Estimates, from a fitted model

# ML-estimated c-axis length [ångströms]; ML-estimated Debye temperature Θ_D [kelvins]; ML-estimated highest Γ-point phonon frequency [cm⁻¹]; ML-estimated volume per atom [Å³]
Sc0.17Ta0.83Al3 [I4/mmm] is 12.2 510 375 16.25
Hf9Co0.08Ni0.92Se4O0.84 [P6_3/mmc, #194] is 9.5 250 346 19.20
Nd0.01La0.49Sr0.475Ca0.025FeO3 [R-3c, #167] is 13.4 470 636 11.81
ScAl3Ag2 [P6/mmm, #191] is 5.5 370 335 17.56
TiCrSi4 [P6222] is 7.1 740 426 13.00
Co3Sn2S1.43Se0.57 [R-3m, #166] is 15.0 320 383 15.88
Re2C6S4Cl5F4 [R-3, #148] is 10.2 150 1429 20.8
Zr2Pd2Bi [P4_2/mnm, #136] is 4.73 230 214 19.65
NaLuF4 (sodium lutetium tetrafluoride) [P-6, #174] is 6.3 350 449 12.24
LuErCuAs2 [P-3m1, #164] is 8.3 280 220 20.5
EuCaSi [P6/mmm, #191] is 7.7 260 250 29.5
TbZrAs [P4/nmm, #129] is 13.0 280 217 22.3
EuSbSe2F [P4/nmm, #129] is 13.8 200 278 23.6
ZrAgS [P4/nmm] is 9.0 290 314 18.25
Ca3LiIr2O9 [P6_3/mmc, #194] is 11.4 400 730 11.56
KMgCl3 [P63cm] is 9.6 280 348 24.6
Zr3.84Hf0.16AlC3 [P63/mmc] is 20.9 590 622 15.10
NiAlGe [P-6m2, #187] is 4.67 400 322 14.58
ZnMoP2 [P6_3/mmc, #194] is 12.6 430 446 15.58
BrSi2Rh3 [P6/mmm] is 6.0 310 440 15.87
Sc2FeF9 [P-3m1, #164] is 8.9 440 650 15.20
AgDyS2 [R-3m, #166] is 13.0 220 282 22.4
BaAl2Se4 [I-4, #82] is 7.6 230 414 28.4
Zn0.384Mg0.576Cu0.03Ba0.01CO3 [R-3c] is 18.5 580 1507 9.51
ErGaRh [P6_3/mcm, #193] is 5.1 230 229 18.47
V2GaC [P6_3/mmc, #194] is 13.9 590 677 11.96
Tb4Si2Se7O3 [I41/amd] is 9.2 260 685 20.5
Ba5Ga4Si5 [P4nc] is 8.2 280 364 28.1
Tb2.97Er0.03Mg0.5SiS7 [P6_3, #173] is 5.6 310 533 20.9
Mg2Y3P3O14 [R-3m, #166] is 10.3 570 1106 11.54
Ho2O2CN2 [P-3m1, #164] is 8.7 310 2008 13.83
Ge0.35Rh0.65Te2 [P-3m1, #164] is 7.8 190 221 24.9